Predictions of a model fitted to DFT for known or invented materials (not first-principles results)

Calculations on P63/mmc Nd(0001) on Cmcm CaTi2O4(001) with ML-r²SCAN+rVV10 (remark: this method failed a lab check) yield a work of separation of 2.1 J/m².

With ML-r²SCAN, we obtain for Y3MnRh8 (R3m) a predicted band gap of 0.0 eV.

Calculations on an Al3Ir/a-Al2O3 stack with ML-r²SCAN (remark: a learned potential made the glass) yield a unrelaxed work of separation of 1.8 J/m².

With ML-r²SCAN+rVV10, we obtain for amorphous Te0.69Ti0.16Bi0.12Si0.03O1.94 (remark: a learned potential made the glass) a formation energy of -1.5 eV/atom.

With ML-r²SCAN+rVV10, we obtain for amorphous Ti63Y31Si6 oxide (remark: a learned potential made the glass) a density of 4.3 g/cm³.

Calculations on FePd3 (I4/mmm) with ML-r²SCAN (remark: without LO-TO splitting) yield a top optical phonon of 217 cm-1.

Calculations on Sr2ScNbO6 (P21/c) with ML-r²SCAN yield a static permittivity of 38.

With ML-DD-RSH-CAM with spin-orbit coupling, we obtain for YCo2ScO6 (P1) a predicted band gap of 3.7 eV.

With ML-r²SCAN+rVV10, we obtain for Ga2Sb2Te3Se3 (R3m) a static permittivity of 46.

Calculations on As3O2Se3 (I4/mmm) with ML-r²SCAN+rVV10 yield an energy of formation of -0.4 eV/atom.

Calculations on amorphous Si0.46Ca0.26B0.15Al0.13O1.6 with ML-r²SCAN (remark: a learned potential made the glass) yield a static dielectric constant of 6.6.

With ML-r²SCAN with HSE06's shift, we obtain for amorphous Te0.61Ge0.2In0.19 (remark: a learned potential made the glass; this method failed a lab check) a predicted Tauc gap of 0.6 eV.